Rough figures, taken from calculations and perturbed at random.

With the approximate HSE06 + SOC functional, the electron barrier from the first layer into the second for In0.75Al0.25P/In0.4375Ga0.5625As on In0.75Al0.25P(001) works out to about -0.9 eV.
The table lists the approximate HSE06 + SOC electron barrier from the first layer into the second for the interface of Ga<sub>0.3125</sub>In<sub>0.6875</sub>Sb with Al<sub>0.0625</sub>In<sub>0.9375</sub>Sb, (001) orientation, at the in-plane lattice constant of InSb (remark: a layer has next to no gap) as about 0.36 eV.
The short answer is that the approximate HSE06 + SOC electron barrier from the first layer into the second for Al0.625Ga0.375As/GaAs on GaAs(001) is -0.1 eV.
The electron barrier from the first layer into the second that approximate HSE06 + SOC assigns to the interface of Cd<sub>0.6875</sub>Mg<sub>0.3125</sub>S<sub>0.4375</sub>Se<sub>0.5625</sub> with cadmium sulfide, (001) orientation, at the in-plane lattice constant of InP is -0.2 eV.
The electron barrier from the first layer into the second obtained with approximate dielectric-dependent hybrid + SOC for La0.5Y0.5Al0.25In0.75O3/BaSn0.25Ti0.75O3 on La0.5Y0.5Al0.25In0.75O3(001) (remark: this method failed a lab check: barrier for electrons) is -2.05 eV.
For the electron barrier from the first layer into the second for β-Ga2O3/β-AlIn0.5Ga0.5O3 on β-Ga2O3(001), the approximate dielectric-dependent hybrid + SOC value is about -0.02 eV.
The short answer is that the approximate HSE06 + SOC electron barrier from the first layer into the second for the interface of InSb<sub>0.3125</sub>As<sub>0.6875</sub> with Ga<sub>0.125</sub>Al<sub>0.875</sub>Sb, (110) orientation, at the in-plane lattice constant of InAs is 1.22 eV.
The approximate dielectric-dependent hybrid + SOC electron barrier from the first layer into the second for β-Al0.25Ga1.75O3/β-AlGaO3 on β-Al0.25Ga1.75O3(010) is about 1.03 eV.
The approximate HSE06 + SOC data give the electron barrier from the first layer into the second for the interface of Ga<sub>0.8125</sub>In<sub>0.1875</sub>As with germanium, (110) orientation, at the in-plane lattice constant of Ge (remark: this method failed a lab check: barrier for electrons) as about 0.13 eV.
[approximate dielectric-dependent hybrid + SOC] The electron barrier from the first layer into the second for the interface of Bi<sub>0.5</sub>Y<sub>0.5</sub>GaO<sub>3</sub> with YGaO<sub>3</sub>, (001) orientation, at the in-plane lattice constant of YGaO<sub>3</sub> (remark: this method failed a lab check: barrier for electrons) is 0.98 eV.
The entry for NaNbO3/KTaO3 on SrTiO3(001) (remark: this method failed a lab check: barrier for electrons) records the approximate dielectric-dependent hybrid + SOC electron barrier from the first layer into the second as 0.3 eV.
Density functional theory with approximate HSE06 + SOC puts the electron barrier from the first layer into the second for the interface of Al<sub>0.75</sub>In<sub>0.25</sub>N with Al<sub>0.9375</sub>In<sub>0.0625</sub>N, (0001) orientation, at the in-plane lattice constant of GaN at 0.98 eV.
